Predictions of a model fitted to DFT for possibly hypothetical materials.

ML-r²SCAN gives OsB2 on Si(001) an interface energy of 1.37 J/m².

ML-r²SCAN predicts that the (100) surface plane of Bi3CO2 (space group C2/c) has a work function of 3.59 eV.

ML-r²SCAN gives a dilute Si solute in Al (space group P63/mmc) a heat of solution from its element of 0.67 eV.

ML-r²SCAN gives the (001) surface plane of intermetallic Y3Pd4Zn2 (space group C2/m) a surface energy of 1.20 J/m2.

ML-r²SCAN gives Sm3Ni3Sb4 (space group I-43d) a plasma frequency of 2.01 eV.

ML-r2SCAN+rVV10 predicts that Fd-3m LuRh2(100) on F-43m ZnSe(110) (remark: this method failed a lab check) has a work of separation of 1.92 J/m².

ML-r²SCAN predicts that the (001) surface plane of SrYMgIn6Ag2 (space group P4/nmm) has a surface energy of 0.64 J/m2.

ML-r²SCAN gives the (010) surface plane of BaSnBiNbO6 (space group Imm2) a surface energy of 0.53 J/m2.

ML-r2SCAN+rVV10 predicts that non-crystalline boron germanium hafnium oxide (B0.4Ge0.34Hf0.26O1.8) (remark: a learned potential made the glass) has a Young's modulus of 63 GPa.

ML-r²SCAN gives Bi2O2(TeO3) (space group P1) an electronic permittivity of 5.38.

ML-r2SCAN+rVV10 gives amorphous Ge50Sb24Te23Se3 (remark: a learned potential made the glass) a formation energy of 0.10 eV/atom.

ML-HSE06+SOC predicts that the GaAs/GaAs0.4375P0.5625 heterojunction on a (001) InP substrate (remark: this method failed a lab check) has a hole barrier from the first layer into the second of 0.11 eV.

ML-r2SCAN+rVV10 gives Cmcm Nb2B3(010) on Fm-3m Cu(111) (remark: this method failed a lab check) a work of separation of 3.61 J/m².

ML-HSE06 gives SbPb7 (space group P3m1) a predicted band gap of 0.00 eV.

ML-r2SCAN+rVV10 gives non-crystalline IGO (In:Ga = 76:24) (remark: a learned potential made the glass) a density of 6.55 g/cm³.

ML-r²SCAN predicts that intermetallic Ta3V (space group Pnnm) has a phonon-limited resistivity at 300 K of 57 μΩ cm.

ML-r2SCAN+U+rVV10 gives Cu2GeO4 (space group C2/m) a formation energy of -1.19 eV/atom.

ML-r2SCAN+rVV10 predicts that single-layer Sb2Te3 contacted by Ru(0001) has a unrelaxed work of separation of 1.99 J/m².

ML-r²SCAN predicts that the magnesium strontium oxide MgSr3O4 (space group Cm) (T/K = 300) has an isotopically pure lattice thermal conductivity of 4.9 W/(m K).

ML-r2SCAN+rVV10 with HSE06 band edges predicts that P-6m2 WC(10-10) on Cmc21 Si2N2O(110) (remark: this method failed a lab check) has an electron barrier of 4.13 eV.

ML-r2SCAN+rVV10 predicts that Cd(0001) on top of CaMoO4(112) (remark: this method failed a lab check) has a work of separation of 0.41 J/m².

ML-HSE06 gives a N monovacancy in NaSi2N3 (space group Cmc21) (remark: further charges may be stable) a transition level above valence band (+1/0) of 3.71 eV.

ML-HSE06+SOC predicts that the In0.625Ga0.375As0.875Sb0.125/In0.25Al0.75As heterojunction on a (110) GaAs substrate (remark: this method failed a lab check) has an electron barrier from the first layer into the second of 0.53 eV.

ML-r2SCAN+U gives Ag2MnF6 (space group C2/m) a formation energy of -1.99 eV/atom.